Surrogate-model predictions

Formula & Method & Remark & Work of separation [J/m²] \\
\hline
high-temperature BaSiO$_{3}$(001) on a rosiaite-type PbSb$_{2}$O$_{6}$(11-20) substrate & surrogate r²SCAN+rVV10 & - & 1.1 \\
CsCl-type VTc(111) on a B3 AlSb(111)A substrate & surrogate r²SCAN+rVV10 & this method failed a lab check: work of separation & 3.7 \\
cubic LaS(100) on a tetragonal FePd(101) substrate & surrogate r²SCAN+rVV10 & - & 2 \\
P-6m2 LiPd(10-11) on Pbcn W2C(101) & surrogate r²SCAN+rVV10 & - & 3.3 \\
cubic TiIr$_{3}$(100) on a tetragonal Cu$_{2}$ZnGeSe$_{4}$(001) substrate & surrogate r²SCAN+rVV10 & this method failed a lab check: work of separation & 2.6 \\
face-centered cubic Th(110) on a monoclinic As$_{2}$Te$_{3}$(001) substrate & surrogate r²SCAN+rVV10 & this method failed a lab check: work of separation & 3.4 \\
L12 NbRh$_{3}$(111) on a fcc Cu(111) substrate & surrogate r²SCAN+rVV10 & - & 4 \\
body-centered tetragonal Pa(101) on a hexagonal Zr(0001) substrate & surrogate r²SCAN+rVV10 & - & 3.4 \\